| Crystal | Symmetry | Case | Functional | Remark | Result |
|---|---|---|---|---|---|
| BaSr3Cl | P6_3/mmc | - | ML-HSE | - | formation energy from the elements -0.79 eV atom⁻¹ |
| cesium tin fluoride CsSnF5 | P4/mmm | vacant Cs site (VCs) | ML-HSE | further charges may be stable | transition level ε(+1/0) measured from the VBM 0.64 eV |
| Al17O21N3 | P1 | C substituting for N (CN) | ML-HSE | further charges may be stable | transition level ε(0/−1) measured from the VBM 2.91 eV |
| amorphous SiO2/HfO2 stack with an oxide layer whose cations are 50% lanthanum and 50% tungsten at a combined areal density of 3.6×10¹⁴ cm⁻² | - | - | ML-r²SCAN | a learned potential made the glass; this method failed a lab check; the HfO2 is largely crystalline | Vth shift -0.418 V |
| In0.4375Al0.4375Ga0.125As/InxAl1−xSb (x = 0.3125) interface, pseudomorphic on In0.25Al0.75Sb(001) | - | - | ML-HSE06+SOC | this method failed a lab check | VBO (In0.4375Al0.4375Ga0.125As − In0.3125Al0.6875Sb) -0.21 eV |
| a-Al0.45Si0.3Ti0.25Ox | - | - | ML-r2SCAN+rVV10 | a learned potential made the glass | mass density ρm 3.00 g/cm^3 |
| yttrium zirconium manganese germanide YZrMn4Ge4 | P4/mmm | - | ML-r²SCAN | - | estimated bandgap energy 0.00 eV |
| β-Mn-type Al2W3C | - | paired Al-on-W and W-on-Al antisites, charge: 0 | ML-r²SCAN | - | E_f (close antisite pair) 1.02 eV |
| Rb4O2H2Se | I4/mmm | - | ML-r2SCAN+rVV10 | - | formation energy from the elements -1.34 eV atom⁻¹ |
| gallium selenide GaSe | R3m | Ir interstitial (Ir_i), in the growth that favours it most | ML-r2SCAN+rVV10 with HSE06 band edges | further charges may be stable | formation energy with the Fermi level at midgap 2.91 eV |
| cubic MgS(100) deposited on cubic ZnS(110) | - | - | ML-r2SCAN+rVV10 with HSE06 band edges | - | VBO (MgS − ZnS) -0.20 eV |
| Fe–Zn–W metallic glass (60 at.% Fe, 32 at.% Zn and 8 at.% W) | - | - | ML-r²SCAN | a learned potential made the glass; the modulus is about 15% above a fully relaxed glass's | E 123 GPa |
| magnesium cadmium tin telluride MgCd3Sn2Te6 | I-42d | - | ML-r2SCANh | without LO-TO splitting | highest optical phonon frequency at Γ 226 cm^-1 |
| Cu3Sn4Ge2Pt4Rh | P1 | - | ML-r²SCAN | - | bulk resistivity at room temperature 20.8 μΩ-cm |
| NiOHBr | I4/mmm | - | ML-r2SCAN+rVV10 | - | formation energy from the elements -0.89 eV atom⁻¹ |
| Y5Si3 | P63/mcm | Si migration by the vacancy mechanism, path: the easiest | ML-r2SCAN on a learned potential's paths | - | migration barrier 1.98 eV |
| film of Cu3Au(111) on Ta2O5(110) | - | - | ML-r2SCAN+rVV10 with HSE06 band edges | - | Schottky barrier Φn 2.00 eV |
| actinium lutetium beryllium oxide Ac12Lu2Be10O31 | P-1 | - | ML-HSE | - | clamped-ion dielectric permittivity ε(∞) 3.80 |
| Rb2Ag2ThS4 | Pbam | - | ML-HSE | - | estimated bandgap energy 2.58 eV |
| GdSi/AlN(000-1) | - | - | ML-r²SCAN | - | interfacial energy γ 1.76 J/m^2 |
| CoPt3O8 | R-3m | (0001) surface | ML-r²SCAN | - | ionization energy 7.20 eV |
| Ca7Ag8Sn | Im-3m | Ca migration by the vacancy mechanism, path: the easiest | ML-r2SCAN on a learned potential's paths | - | migration barrier 0.46 eV |
| TiCaGe2O7 | C2 | native Ge interstitial (Ge_i), in the growth that favours it most | ML-r2SCAN with HSE06 band edges | further charges may be stable | formation energy with the Fermi level at midgap 0.53 eV |
| ScCoCOCl4 | P-1 | (011) slab | ML-r2SCAN+rVV10 | - | specific surface energy 0.14 J/m^2 |
| Sr2NiHfS5 | Cmc21 | - | ML-r²SCAN | - | bulk modulus K 49.8 GPa |
| Bi4Fe24K15As2S34 | I4/m | - | ML-r²SCAN | - | estimated bandgap energy 0.13 eV |
| ZnMgSr2As2Te | R3m | - | ML-HSE | - | estimated bandgap energy 1.57 eV |
| CuAgPO4 | C2/m | - | ML-HSE | - | estimated bandgap energy 2.89 eV |
| CuZn(110)/ML HfS2 junction | - | - | ML-r2SCAN+rVV10 | - | work of adhesion W_adh for rigid separation 0.50 J/m^2 |
| intermetallic ZrRuPdGa5 | I4mm | - | ML-r²SCAN | - | formation energy from the elements -0.51 eV atom⁻¹ |
| NbSe2/ML WS2 junction | - | - | ML-r2SCAN+rVV10 | - | work of adhesion W_adh for rigid separation 0.30 J/m^2 |
| intermetallic YPd4Au8 | I4/mmm | - | ML-r²SCAN | - | plasma energy ħω_p 4.59 eV |